Estimated by a model fitted to DFT

surrogate HSE06 predicts that substitutional Ag on the Si sublattice paired with an As_Si substitution in 4H-SiC has a binding energy (Fermi level at mid-gap) of 0.85 eV. ML-HSE06 predicts that Be at a Zr site paired with a Be atom occupying a Zr site in monoclinic ZrO2 has an energy gain upon Be_Zr(0) + Be_Zr(0) → Be_Zr–Be_Zr(0) of 1.89 eV. ML-estimated HSE06 gives the Mo_B-Sc_B pair in bulk hexagonal BN a binding energy evaluated at the valence band's top of 0.47 eV. surrogate HSE06 predicts that the 1NN complex of one Cu atom in an interstitial position with a single O interstitial in α-quartz SiO2 has an association energy for Cu_i(-1) + O_i(-2) → Cu_i–O_i(-3) of -0.59 eV. estimated HSE06 gives a single Br atom replacing O directly beside F occupying one O site in wurtzite ZnO (P63mc) a complex binding energy with E_F at the conduction band's bottom of -0.39 eV. ML-estimated HSE06 predicts that K on the Hf sublattice adjacent to Lu occupying one Hf site in monoclinic HfO2 has a binding energy (positive if they attract) (K_Hf(+1) + Lu_Hf(0) → K_Hf–Lu_Hf(+1)) of 0.51 eV. surrogate HSE06 predicts that P in place of one Ga atom paired with an extra, interstitial Fe atom in In0.5Ga0.5As, with In and Ga in alternate (001) planes (the real alloy is mostly random) has a binding energy, neutral complex from neutral partners of 0.52 eV. ML-predicted HSE06 gives a single Ni atom replacing Al next to the K_i defect in α-Al2O3 a complex binding energy, Ni_Al(0) + K_i(+1) → Ni_Al–K_i(+1) of 0.35 eV. ML-HSE06 gives potassium at a gallium site paired with an extra, interstitial gallium atom in wurtzite GaN a binding energy for E_F pinned at the conduction band's bottom of 1.9 eV. surrogate HSE06 predicts that the Ga interstitial in the first coordination shell of interstitial Li in β-Ga2O3 (C2/m) has a binding energy (positive if they attract) (Fermi level at the conduction band's bottom) of -0.02 eV. estimated HSE06 predicts that the V_Zr defect paired with substitutional Mg on the Hf site at nearest-neighbour distance in Hf0.5Zr0.5O2 in hafnia's polar orthorhombic form, with Hf and Zr in alternate (001) planes has a charge-neutral pair binding energy of 1.54 eV. estimated HSE06 predicts that the nearest-neighbour configuration of Mo occupying one La site and substitutional Ta on the La site in A-type La2O3 has a binding energy (positive if they attract) (Mo_La(-2) + Ta_La(0) → Mo_La–Ta_La(-2)) of 0.84 eV.